ML estimates for possibly hypothetical materials (not calculations)

ML-r2SCAN meta-GGA run on bismuth in hexagonal close-packed cobalt at 800 K finished: ΔG_seg at grain boundaries = -0.9 eV
ML-r2SCAN meta-GGA run on B in Ti at 450 K finished: ΔG_seg at grain boundaries = -0.4 eV
ML-r2SCAN meta-GGA run on calcium in aluminum at 800 K finished: ΔG_seg at grain boundaries = -1.1 eV
ML-r2SCAN meta-GGA run on iodine in molybdenum at 450 K finished: ΔG_seg at grain boundaries = -1.8 eV
ML-r2SCAN meta-GGA run on rhenium in platinum at 450 K finished: ΔG_seg at grain boundaries = 0.0 eV
ML-r2SCAN meta-GGA run on Hg in Ru at 500 K finished: ΔG_seg at grain boundaries = -0.9 eV
ML-r2SCAN meta-GGA run on nitrogen in nickel at 550 K finished: ΔG_seg at grain boundaries = -0.9 eV
ML-r2SCAN meta-GGA run on indium in gold at 400 K finished: ΔG_seg at grain boundaries = -0.3 eV
ML-r2SCAN meta-GGA run on manganese in nickel at 500 K finished: ΔG_seg at grain boundaries = -0.2 eV
ML-r2SCAN meta-GGA run on mercury in gold at 500 K finished: ΔG_seg at grain boundaries = -0.3 eV
ML-r2SCAN meta-GGA run on zirconium in rhodium at 800 K finished: ΔG_seg at grain boundaries = -0.5 eV
ML-r2SCAN meta-GGA run on Ni in Mo at 850 K finished: ΔG_seg at grain boundaries = -1.2 eV
ML-r2SCAN meta-GGA run on thallium in aluminum at 750 K finished: ΔG_seg at grain boundaries = -0.7 eV
ML-r2SCAN meta-GGA run on cadmium in tungsten at 900 K finished: ΔG_seg at grain boundaries = -1.4 eV
ML-r2SCAN meta-GGA run on Al in Mo at 850 K finished: ΔG_seg at grain boundaries = -0.2 eV
ML-r2SCAN meta-GGA run on Sr in Cu at 400 K finished: ΔG_seg at grain boundaries = -2.0 eV
ML-r2SCAN meta-GGA run on chlorine in hexagonal close-packed cobalt at 700 K finished: ΔG_seg at grain boundaries = -1.1 eV
ML-r2SCAN meta-GGA run on lithium in tungsten at 550 K finished: ΔG_seg at grain boundaries = -0.8 eV
ML-r2SCAN meta-GGA run on strontium in copper at 750 K finished: ΔG_seg at grain boundaries = -1.9 eV
ML-r2SCAN meta-GGA run on Au in Ru at 650 K finished: ΔG_seg at grain boundaries = -0.7 eV
ML-r2SCAN meta-GGA run on palladium in rhodium at 700 K finished: ΔG_seg at grain boundaries = -0.2 eV
ML-r2SCAN meta-GGA run on lead in iridium at 650 K finished: ΔG_seg at grain boundaries = -1.3 eV
ML-r2SCAN meta-GGA run on Ru in Al at 500 K finished: ΔG_seg at grain boundaries = -0.5 eV
ML-r2SCAN meta-GGA run on Li in Cu at 750 K finished: ΔG_seg at grain boundaries = -0.2 eV
ML-r2SCAN meta-GGA run on tungsten in palladium at 850 K finished: ΔG_seg at grain boundaries = -0.1 eV
ML-r2SCAN meta-GGA run on carbon in aluminum at 800 K finished: ΔG_seg at grain boundaries = -0.5 eV
ML-r2SCAN meta-GGA run on sulfur in copper at 500 K finished: ΔG_seg at grain boundaries = -1.0 eV
ML-r2SCAN meta-GGA run on Au in Ta at 800 K finished: ΔG_seg at grain boundaries = -0.5 eV
ML-r2SCAN meta-GGA run on gallium in copper at 500 K finished: ΔG_seg at grain boundaries = -0.2 eV
ML-r2SCAN meta-GGA run on indium in titanium at 650 K finished: ΔG_seg at grain boundaries = -0.2 eV
ML-r2SCAN meta-GGA run on Sn in Cu at 450 K finished: ΔG_seg at grain boundaries = -0.6 eV
ML-r2SCAN meta-GGA run on gallium in copper at 700 K finished: ΔG_seg at grain boundaries = -0.2 eV